Estimates for ideal, clean interfaces

Within ML-predicted r²SCAN+rVV10, R-3m SrCN2(01-12) on Fm-3m CdO(100) is found to have a work per unit area to separate the interface into two free surfaces of 0.7 J m⁻².
a cubic Ir(100)/hexagonal BeO(101̄0) junction was studied in ML-predicted r²SCAN+rVV10 (remark: this method failed a lab check: work of separation), where its work per unit area to separate the interface into two free surfaces equals 1.5 J m⁻².
Within ML-predicted r²SCAN+rVV10, Bi(0001) on rock salt-structured NbN(110) (remark: this method has passed no lab check, and failed one on pairs that react) is found to have a reversible work per unit area to separate the interface into two free surfaces of 1.3 J m⁻².
a cubic TiC(100)/L12 NbIr₃(100) junction was studied in ML-predicted r²SCAN+rVV10, where its work per unit area to separate the interface into two free surfaces equals 4.1 J m⁻².
Sb(0001) on rock salt-structured HfC(001) was studied in ML-predicted r²SCAN+rVV10 (remark: this method has passed no lab check, and failed one on pairs that react), where its reversible work per unit area to separate the interface into two free surfaces equals 0.8 J m⁻².
Nb(110) on MoN-terminated δ-MoN-structured MoN(112̄0) was studied in ML-predicted r²SCAN+rVV10 (remark: this method has passed no lab check, and failed one on pairs that react), where its reversible work per unit area to separate the interface into two free surfaces equals 4.5 J m⁻².
Within ML-predicted r²SCAN+rVV10, a hexagonal Cd(101̄0)/tetragonal Pb₂ZrTiO₆(100) [perovskite (110)] junction (remark: this method failed a lab check: work of separation) is found to have a work per unit area to separate the interface into two free surfaces of 0.7 J m⁻².
R-3m NaInS2(10-14) on Fm-3m K2Te(110) was studied in ML-predicted r²SCAN+rVV10, where its work per unit area to separate the interface into two free surfaces equals 0.4 J m⁻².
Within ML-predicted r²SCAN+rVV10, an orthorhombic SrGd₂O₄(001)/half-Heusler LiZnP(110) junction is found to have a work per unit area to separate the interface into two free surfaces of 0.7 J m⁻².
Pm-3m YMg(100) on I-42m Cu2CdGeSe4(001) was studied in ML-predicted r²SCAN+rVV10 (remark: this method failed a lab check: work of separation), where its work per unit area to separate the interface into two free surfaces equals 3.2 J m⁻².
Within ML-predicted r²SCAN+rVV10, P-421m BaSe3(101) on R-3c TeO3(0001) is found to have a work per unit area to separate the interface into two free surfaces of 1.8 J m⁻².
Within ML-predicted r²SCAN+rVV10, a cubic Li₃Sb(111)/hexagonal MnTe(0001) junction is found to have a work per unit area to separate the interface into two free surfaces of 0.6 J m⁻².